# A fitted model's guesses (not calculations)

Compound & Symmetry & Theory & Result \\
\hline
orthorhombic Ta$_2$Bi$_2$SrO$_9$ & Cmcm, orthorhombic & ML-r2SCAN & average lattice thermal conductivity κ$_L$ at room temperature without isotope scattering (Boltzmann transport equation, r2SCAN) 1.99 W m⁻¹ K⁻¹ \\
tetragonal Al$_5$InSr$_5$ & I4/m, tetragonal & ML-r2SCAN & bulk modulus B$_0$ 33.5 GPa \\